Approximate values from a learned model for materials that may not exist (not simulated directly).

Calculations on the In₀.₀₆₂₅Al₀.₈₁₂₅Ga₀.₁₂₅N/Mg₀.₃₁₂₅Cd₀.₁₂₅Zn₀.₅₆₂₅O heterojunction (substrate: GaN(101̄0)) with ML-HSE06 + spin-orbit coupling (remark: this method failed a lab check) yield a conduction band offset (Mg₀.₃₁₂₅Cd₀.₁₂₅Zn₀.₅₆₂₅O relative to In₀.₀₆₂₅Al₀.₈₁₂₅Ga₀.₁₂₅N) of -0.95 eV. Calculations on C₈H₁₈N₂NiAs₂S₂ [P2₁/c] with ML-r2SCAN+rVV10 yield a CBM effective mass of 8.5 m_e. Calculations on non-crystalline S₄₇Si₄₁Te₁₂ with an ML model of a learned potential yield a ρ_mass of 2.19 g/cc. With ML-r2SCAN+rVV10, we obtain for non-crystalline Nb₀.₈₂La₀.₁₈O₂.₃₂ (remark: a learned potential made the glass) an E of 69 GPa. Calculations on a dilute Al solute in Fe [Im-3m] with ML-DFT (r2SCAN) yield a dissolution energy from the elemental solute of -0.73 eV. With ML-r2SCAN+rVV10, we obtain for amorphous As16Te54S30 (remark: a learned potential made the glass) an E of 17.7 GPa. With an ML model of a dielectric-dependent hybrid + spin-orbit coupling, we obtain for the β-(InₓGa₁₋ₓ)₂O₃ (x = 0.125)/β-(AlₓGa₁₋ₓ)₂O₃ (x = 0.75) heterojunction (substrate: β-Al₀.₇₅In₀.₅Ga₀.₇₅O₃(2̄01)) (remark: this method failed a lab check) a valence band offset (β-In₀.₂₅Ga₁.₇₅O₃ relative to β-Al₁.₅Ga₀.₅O₃) of 0.42 eV. With ML-r2SCAN+rVV10, we obtain for the (213̄0) surface of Zr₂NS [P6₃/mmc] a γ_surf of 1.86 J/m². Calculations on the (130) surface of BaDyCsS₃ [Cmcm] with ML-DFT (r2SCAN) (remark: 4f levels left out) yield a VBM depth below vacuum of 4.32 eV. Calculations on monolayer HfSe₂ supported on VTe₂ with ML-r2SCAN+rVV10 with HSE06 band edges (remark: this method failed a lab check) yield an E_c − E_F at the interface of 0.27 eV. Calculations on the (112) surface of NbTe₄ [P4/mcc] with ML-r2SCAN+rVV10 yield a γ_surf of 0.34 J/m². Calculations on FePd2AuN [P4/mmm] with ML-DFT (r2SCAN) yield a bulk elastic modulus of 188 GPa. With ML-r2SCAN+rVV10 with HSE06 band edges, we obtain for Sb on Se's site in TeSe [P1] (in the growth that favours it most) (remark: further charges may be stable) a formation energy with the Fermi level at midgap of 0.70 eV. With ML-DFT (r2SCAN), we obtain for Sc3V4GeAuN3 [Pm] a bulk resistivity at room temperature of 75 μΩ·cm. Calculations on Gd2NCl3 [Pbcn] with ML-DFT (r2SCAN) yield a CBM effective mass of 10.6 m_e. With ML-r2SCAN+rVV10, we obtain for the (100) surface of Rb₂BeSnTe₄ [I4̄2m] a γ_surf of 0.30 J/m². Calculations on Mn [Fm3̄m] with ML-r2SCAN, quasi-harmonic to first order yield a mean linear thermal expansion coefficient at 300 K from r2SCAN of 16.1 ppm/°C. With ML-DFT (r2SCAN), we obtain for a dilute Ni dopant in Pt [Fm3̄m] a dissolution energy from the elemental solute of -0.39 eV. With ML-r2SCAN+rVV10, we obtain for Bi3InTe6 [R3m] a mean κ_lat at 300 K with no phonon–isotope scattering (r2SCAN phonon BTE) of 0.82 W/(m K). With ML-DFT (r2SCAN), we obtain for the (10-14) surface of In6Ge3Ir2Ru9 [P-3m1] a γ_surf of 1.62 J/m². Calculations on non-crystalline Ga₀.₆₈Y₀.₂Hf₀.₁₂O₁.₅₆ with ML-DFT (r2SCAN) (remark: a learned potential made the glass) yield a total dielectric constant (electronic + ionic) of 13.8. With ML-r2SCAN with HSE06's shift, we obtain for non-crystalline Ti₀.₅₇Hf₀.₂₂Ta₀.₁₂Si₀.₀₉O₂.₀₆ (remark: a learned potential made the glass; this method failed a lab check) an estimated optical band gap (Tauc) of 4.20 eV. With ML-DFT (r2SCAN), we obtain for the (111) surface of NiMn3 [Pm-3m] a ΔE_CO* (r2SCAN) of -1.76 eV. With ML-hybrid DFT (HSE06), we obtain for Zr₃BiAs₃ [P2₁3] an estimated E_g of 0.00 eV.